Estimates for ideal, clean interfaces

[ML-r²SCAN+rVV10] orthorhombic Pt₂Ge₃ (100) deposited on monoclinic Ni₃Sn₄ (201̄): work of separation = 2.2 J/m²
[ML-r²SCAN+rVV10] cubic YH₂ (111) deposited on monoclinic Nb₂O₅ (001) (remark: this method failed a lab check: work of separation): work of separation = 1.66 J/m²
[ML-r²SCAN+rVV10] monoclinic Nb₂Se (100) deposited on cubic Rb₂PtCl₆ (111) (remark: this method failed a lab check: work of separation): work of separation = 0.92 J/m²
[ML-r²SCAN+rVV10] cubic SrMg (100) deposited on cubic LaH₂ (111): work of separation = 1.05 J/m²
[ML-r²SCAN+rVV10] D03 LaMg₃ (110) deposited on cubic RbH (110) (remark: this method failed a lab check: work of separation): work of separation = 0.66 J/m²
[ML-r²SCAN+rVV10] body-centered cubic V (110) deposited on hexagonal Mg (101̄1): work of separation = 2.63 J/m²
[ML-r²SCAN+rVV10] CoSi (110)–Hf (0001) interface (remark: this method has passed no lab check, and failed one on pairs that react): work of separation = 3.91 J/m²
[ML-r²SCAN+rVV10] C2/m Ga4GeO8(001) on P4/nmm PrOI(001): work of separation = 0.33 J/m²
[ML-r²SCAN+rVV10] P63/mmc Ti2AlC(0001) on P-31m Ta2N(10-10): work of separation = 4.23 J/m²
[ML-r²SCAN+rVV10] P3121 Se(10-10) on F-43m InAs(111)A: work of separation = 0.78 J/m²
[ML-r²SCAN+rVV10] cubic LaRu₂ (100) deposited on tetragonal NbP (001): work of separation = 3.99 J/m²
[ML-r²SCAN+rVV10] LaOCl (001)–Fe (110) interface (remark: this method failed a lab check: a work of adhesion's change between two substrates): work of separation = 0.69 J/m²
[ML-r²SCAN+rVV10] cubic HoTl (110) deposited on orthorhombic CdP₂ (110) (remark: this method failed a lab check: work of separation): work of separation = 1.54 J/m²
[ML-r²SCAN+rVV10] Pnma SrCO3(101) on P43212 ZnP2(001): work of separation = 0.78 J/m²
[ML-r²SCAN+rVV10] Mn5Si3-type Ti₅Si₃ (0001) deposited on rhombohedral RbSmO₂ (0001) (remark: this method failed a lab check: work of separation): work of separation = 0.81 J/m²
[ML-r²SCAN+rVV10] TiSi₂ (001) (Fddd) deposited on tetragonal AgLaOS (102) (remark: this method failed a lab check: work of separation): work of separation = 1.43 J/m²
[ML-r²SCAN+rVV10] tetragonal CaHCl (001) deposited on cubic ZnTe (100): work of separation = 0.17 J/m²
[ML-r²SCAN+rVV10] orthorhombic MoGe₂ (001) deposited on hexagonal Sr (101̄0): work of separation = 2.3 J/m²
[ML-r²SCAN+rVV10] body-centered cubic Ta (110) deposited on cubic TiCoSb (100) (remark: this method failed a lab check: work of separation): work of separation = 3.51 J/m²
[ML-r²SCAN+rVV10] MAX-phase Ti₂GaN (101̄0) deposited on orthorhombic PtGe₂ (101): work of separation = 1.83 J/m²
[ML-r²SCAN+rVV10] face-centered cubic Pd (111) deposited on orthorhombic ZnAs (100) (remark: this method failed a lab check: work of separation): work of separation = 2.54 J/m²
[ML-r²SCAN+rVV10] orthorhombic BeSiN₂ (010) deposited on wurtz-stannite AgCd₂GaS₄ (100): work of separation = 1.23 J/m²
[ML-r²SCAN+rVV10] rhombohedral CsICl₂ (011̄2) deposited on orthorhombic ZrGeTe₄ (010): work of separation = 0.19 J/m²
[ML-r²SCAN+rVV10] TiSi₂ (021) (Cmcm) deposited on rhombohedral GeTe (112̄0) (remark: this method failed a lab check: work of separation): work of separation = 1.01 J/m²